# Surrogate-model predictions for possibly hypothetical materials

[ML-DFT (r2SCAN)] Na2AlBO4 (space group I-4), (301) surface, from the bulk band edges: ionization potential (IP) = 5.91 eV
[ML-r2SCAN+U] FrNiInF6 (space group Imma), (011) surface, from the bulk band edges: ionization potential (IP) = 6.40 eV
[ML-DFT (r2SCAN)] triclinic NdV3O9(01-1) slab (space group P-1, #2), from the bulk band edges (remark: 4f levels left out): ionization potential (IP) = 8.19 eV
[ML-r2SCAN+rVV10] monoclinic BaGeO3(10-1) slab (space group P2_1/c, #14), from the bulk band edges: ionization potential (IP) = 6.25 eV
[ML-hybrid DFT (HSE06)] Ge2H6CdO6 (space group P21/c), (010) surface, from the bulk band edges: ionization potential (IP) = 6.89 eV
[ML-r2SCAN+U] tetragonal Li2NpPuF8(211) slab (space group I-4, #82), from the bulk band edges: ionization potential (IP) = 4.52 eV
[ML-DFT (r2SCAN)] orthorhombic Y2HfO5(210) slab (space group Pnma, #62), from the bulk band edges: ionization potential (IP) = 6.51 eV
[ML-r2SCAN+rVV10] cubic FrKNa4P2(331) slab (space group Fm-3m, #225), from the bulk band edges: ionization potential (IP) = 2.19 eV
[ML-r2SCAN+U] Rb3BiO3 (space group P213), (100) surface, from the bulk band edges: ionization potential (IP) = 3.56 eV
[ML-hybrid DFT (HSE06)] SrCoO2 (space group Pnma), (001) surface, from the bulk band edges: ionization potential (IP) = 5.51 eV
[ML-hybrid DFT (HSE06)] Ba3Cu2Fe2O5Se2 (space group I4/mmm), (100) surface, from the bulk band edges: ionization potential (IP) = 3.95 eV
[ML-hybrid DFT (HSE06)] triclinic Cs3GeO3(NH2) (space group P-1, #2), (011) face, from the bulk band edges: ionization potential (IP) = 4.02 eV
[ML-hybrid DFT (HSE06)] tetragonal Mg2SiSe4(110) slab (space group I-42m, #121), from the bulk band edges: ionization potential (IP) = 7.22 eV
[ML-hybrid DFT (HSE06)] tetragonal BaS3(101) slab (space group P-42_1m, #113), from the bulk band edges: ionization potential (IP) = 5.08 eV
[ML-DFT (r2SCAN)] monoclinic Sr3Hf4MgO12(011) slab (space group P2, #3), from the bulk band edges: ionization potential (IP) = 6.02 eV
[ML-r2SCAN+U] K4LiTi5F20 (space group Cmmm), (010) surface, from the bulk band edges: ionization potential (IP) = 3.34 eV